Estimates, from a fitted model

# ML-estimated fundamental band gap [electron volts]; ML-estimated coefficient of thermal conductivity [W m⁻¹ K⁻¹]; ML-estimated bulk modulus [GPa]; ML-estimated formation enthalpy [eV/atom]
GaNaSi3Se8, 2.83, 0.86, 27.1, -0.72
K2Ag4S2.85Se0.15, 1.41, 0.403, 37.2, -0.60
Rb2PdBr3I3, 1.21, 0.64, 15.3, -1.00
Ho2Ti0.03Hf0.97Se5, 0.79, 1.07, 77, -1.85
CeMgAsO, 1.15, 3.46, 79, -2.29
GaAs0.94P0.06, 1.46, 16.9, 75, -0.42
Y0.9Al0.1F3, 10.29, 3.17, 96, -4.40
In2MnK2S5, 2.55, 1.52, 28.1, -1.10
Zn3Sm4S9, 2.79, 1.29, 68, -1.84
Cu1.96O0.02S0.98, 2.12, 1.04, 86, -0.27
Mo3TeO7Cl6 (P21/c), 2.29, 1.31, 20.4, -1.44
Cd0.05In0.95Te0.05P0.95, 1.34, 12.4, 67, -0.33
CaH2Br2O7 (C2/c), 5.12, 1.27, 33.8, -0.82
AgErS2, 2.50, 1.10, 65, -1.52
Ga2Na2GeSe6, 2.57, 1.00, 23.6, -0.83
FeBr1.8Cl0.2, 3.80, 1.50, 21.4, -0.87
MnEu2Si2S6O, 2.54, 1.40, 51, -1.72
BaLi2S2, 3.79, 2.47, 44.4, -1.88
Sr0.95Ca0.05BrF, 6.86, 1.34, 49.9, -3.40
Pr2MgCdO5 (I4/mcm), 4.05, 2.20, 127, -3.01
SrTa0.02Nb0.98O2N, 1.94, 3.55, 155, -2.54
VH9N2O4, 3.62, 1.95, 25.8, -0.95
Ti6SrN8, 1.09, 6.8, 200, -1.64
ScSBr0.6Cl0.4 (P4/nmm, tetragonal), 2.92, 3.55, 26.6, -2.17
V2Sr4S6O21, 2.79, 1.76, 48.2, -2.24
B6Ge, 1.24, 36.9, 126, 0.26
ZnCuSO, 1.20, 5.1, 84, -0.89
In2Mo3O12, 3.91, 3.58, 26.5, -1.93
Ti3Nd2Rb2O10, 3.39, 1.68, 108, -3.28
AsAu3S3, 2.01, 0.63, 29.5, -0.10
CdTe0.95Se0.05, 1.45, 3.12, 41.7, -0.52
Be0.11Mg0.89Br2, 6.19, 1.46, 20.5, -1.75